Approximate values from a learned model for known or invented materials (not first-principles results):

- YZn contact on β-Ga<sub>2</sub>O<sub>3</sub>(001): ML-r2SCAN with HSE06 band edges (remark: this method failed a lab check) electron injection barrier -0.10 eV
- Cmc21 Ca3Ti2O7(100) on R-3c NdAlO3(01-12), fit 3: ML-r2SCAN+rVV10 with HSE06 band edges (remark: 4f levels left out) valence band step from NdAlO<sub>3</sub> to Ca<sub>3</sub>Ti<sub>2</sub>O<sub>7</sub> -0.49 eV